MgAgCl3 (magnesium silver chloride) (Pnma, orthorhombic); ML-DFT-HSE06; predicted least direct gap 4.55 eV
RbCdYSe3 (rubidium cadmium yttrium selenide) (C2/c, monoclinic); ML-DFT-HSE06; predicted least direct gap 2.96 eV
LiYTe2 (P41212); ML-DFT-HSE06; predicted least direct gap 1.85 eV
SrYAuS3 (strontium yttrium gold sulfide) (Cmcm, orthorhombic); ML-DFT-r2SCAN; predicted least direct gap 2.02 eV
C14H12P2Se4 (I-4, tetragonal); ML-DFT-HSE06; predicted least direct gap 3.10 eV
C28H18F4O8Mn2 (P-1, triclinic); ML-DFT-HSE06; predicted least direct gap 4.69 eV
BiSbSe4 (C2/m, monoclinic); ML-DFT-HSE06; predicted least direct gap 0.73 eV
NiTiMoO6 (nickel titanium molybdenum oxide) (P-31c, trigonal); ML-DFT-HSE06; predicted least direct gap 3.18 eV
BaSb2Te4 (P-3m1, trigonal); ML-DFT-r2SCAN; predicted least direct gap 0.58 eV
Sm4Si3GeC4N4 (Cc); ML-DFT-r2SCAN (remark: 4f levels left out); predicted least direct gap 1.95 eV
H3In4S3Se9Zr3 (Pna21, orthorhombic); ML-r²SCAN+rVV10; predicted least direct gap 0.88 eV
BiAlTeO6 (P312); ML-DFT-r2SCAN; predicted least direct gap 3.22 eV